These calculated values have been blurred a little, so none is exact

Compound  Space group  Case  Method  Remark  Result
monoclinic hafnium oxide  P21/c, monoclinic  Hf-site Sn neighboring a missing Hf atom  approximate HSE06 hybrid DFT  the host may rearrange around Sn_Hf–v_Hf(-1); the host may rearrange around Sn_Hf–v_Hf(-2); Sn_Hf–v_Hf can rearrange into a lower defect  (−/2−) charge transition level above the VBM 1.52 eV
monoclinic zirconia  P21/c, monoclinic  Zr-site Mg neighboring Zr-site Y  approximate HSE06 hybrid DFT  the host may rearrange around Mg_Zr–Y_Zr(+2); the host may rearrange around Mg_Zr–Y_Zr(+1)  (2+/+) charge transition level above the VBM 0.77 eV